# Neural-network predictions for materials that may not exist

With ML-r2SCAN meta-GGA, we obtain for trigonal Mn₆Si₆Ru₉W₃Au₂ (P-3m1) a modulus of rigidity (G) of 96 GPa. Calculations on the tetragonal CsCaSb (101) surface (P4/nmm) with ML-r2SCAN meta-GGA yield an ionization potential (IP) of 2.68 eV. Calculations on GaN(10-10) with a Sc₃CoC₄ overlayer with ML-r²SCAN with HSE06 band edges (remark: this method failed a lab check) yield an electron barrier height of 1.05 eV. With ML-r²SCAN+rVV10, we obtain for bilayer Ta2PdTe6 (remark: this method failed a lab check) a separation work of 0.352 J/m². Calculations on the orthorhombic Sc₂Cu₂O₅ (010) surface (Pnma) (from the bulk band edges) with ML-r2SCAN meta-GGA yield an ionization potential (IP) of 4.97 eV. Calculations on the orthorhombic K₂Li₂HfO₄ (001) surface (Cmce) with ML-r2SCAN meta-GGA yield an ionization potential (IP) of 4.44 eV. With ML-r²SCAN with HSE06 band edges, we obtain for a Gdᵢ center in monoclinic Gd₂OS₂ (P2₁/c) (remark: further charges may be stable) a (0/1+) thermodynamic transition level above the valence band edge of 2.90 eV. Calculations on orthorhombic Zr₃FeAs (Cmcm) with ML-r2SCAN meta-GGA yield a modulus of rigidity (G) of 64 GPa.